formula, symmetry, system, method, remark, result
Sr3Ca2LaC2, No. 160, -, ML-r²SCAN, -, ρ(300 K) 33.6 μΩ-cm
glassy Ge0.77Sc0.23O1.89, -, -, ML-r²SCAN, a learned potential made the glass, predicted E_gap (incl. tail states) 3.65 eV
glassy Se0.4Si0.23S0.19Ge0.18, -, -, ML-r2SCAN+D3, a learned potential made the glass, predicted Eg (without band tails) 1.96 eV
Co2CrGe, No. 225, -, ML-r²SCAN, -, direction-averaged coefficient of linear thermal expansion (CLTE) at 300 K 9.9 10⁻⁶/K
La2Ti2Ga3, C2/m, -, ML-r²SCAN, -, bulk modulus B 68 GPa
Ba5GeI5, C2/m, -, ML-r2SCAN+rVV10, -, predicted band gap 0.00 eV
Ti9Mg7N2(110) surface, No. 221, -, ML-r²SCAN, -, E_surf 1.52 J/m2
C14H20Se4, No. 14, -, "ML-r2SCAN, quasi-harmonic to first order", -, mean linear thermal expansion coefficient at 300 K from r2SCAN 27.0 10⁻⁶/K
glassy As0.52S0.48, -, -, ML-r2SCAN+rVV10, a learned potential made the glass, Young's modulus 16.1 GPa
a-ZrO2/crystalline Ti3Ta interface, -, -, ML-r²SCAN, a learned potential made the glass; this method failed a lab check, effective work function 3.61 eV
Ba2Ni2Ir, No. 166, -, ML-r2SCAN+rVV10, -, ħω_p 2.91 eV
K2S3(130) surface, No. 43, -, ML-r2SCAN+rVV10, -, E_vac − E_VBM 3.84 eV
TlLaSe2, No. 166, -, ML-HSE, -, static dielectric constant 20.9
InP3/SiGe(110) metal-semiconductor junction, -, -, ML-r2SCAN with HSE06 band edges, this method failed a lab check, Schottky barrier to the conduction band 0.58 eV
Al9Ag3As2P4Se6, No. 115, "Ni_{Al} defect, growth conditions giving the lowest defect formation energy", ML-r2SCAN with HSE06 band edges, further charges may be stable, formation energy ΔEf with the Fermi level at the center of the bandgap 1.46 eV
K2Al2H2O3, No. 12, -, ML-r²SCAN, without LO-TO splitting, highest phonon wavenumber at q = 0 (without LO–TO splitting) 1765 cm^-1
a-ZrO2/largely disordered CuTi interface, -, -, ML-r²SCAN, a learned potential made the glass; this method failed a lab check, effective work function 3.71 eV
MgSb2I2, No. 164, temperature: 300, ML-r2SCAN+rVV10, -, "isotopically pure average lattice thermal conductivity at 300 K (r2SCAN, BTE) 3.7 W/m-K"
bilayer of GeBi2Se4, -, -, ML-r2SCAN+rVV10, this method failed a lab check, work of separation W_sep 0.302 J/m2
double perovskite Ca2ZnWO6, -, W_{Zn} defect, ML-HSE, further charges may be stable, (+/0) CTL above the VBM 4.20 eV
In0.5625Al0.375Ga0.0625As/InGaAs (In fraction 0.75) heterojunction on InP(001), -, -, ML-HSE06+SOC, this method failed a lab check, CBM of In0.75Ga0.25As relative to In0.5625Al0.375Ga0.0625As -0.47 eV
Fm-3m HfC(100) on I-42m Ag2BaGeS4(100), -, -, ML-r2SCAN+rVV10, this method failed a lab check, W_sep 0.74 J/m2
glassy S0.56Sb0.2Ga0.18Ge0.06, -, -, ML-r2SCAN+rVV10, a learned potential made the glass, density (d) 3.86 g/cm³
FeCo3P4, No. 6, -, ML-r²SCAN, -, ħω_p 2.81 eV